Neural-network predictions for known or invented materials (not first-principles results)

1. HfMg$_{2}$ZrSc$_{2}$Pt$_{18}$ in Ima2: ML-DFT (r2SCAN) cell volume per atom 16 A^3/atom